A fitted model's guesses for known or invented materials (not simulated directly)

ML-r²SCAN+rVV10 run on Fm-3m KBr(100) on P41212 SiO2(100) (remark: this method failed a lab check) finished: interface separation energy = 1.10 J/m²
ML-r²SCAN+rVV10 run on amorphous Si68Ti20Bi12 oxide (remark: a learned potential made the glass) finished: formation energy per atom = -2.87 eV per atom
ML-r²SCAN+rVV10 run on BaHgS2 [Pca21] finished: predicted bandgap energy = 2.13 eV
ML-r²SCAN run on Ba6IrZn3 [P21/c] finished: ħω_p = 1.47 eV
ML-r²SCAN run on Y4Zr6Sc2O21 [P21], at 300 K finished: monoisotopic lattice thermal conductivity = 2.67 W/m·K
ML-r²SCAN run on AgF7Rh2 [R-3m] finished: formation energy from the elements = -1.61 eV per atom
ML-r²SCAN+rVV10 run on amorphous B55Mg45 oxide (remark: a learned potential made the glass) finished: elastic modulus (E) = 82 GPa
ML-r²SCAN run on amorphous 37.9Sc2O3·35.9MgO·26.2SiO2 (remark: a learned potential made the glass) finished: predicted band gap including tail states = 4.13 eV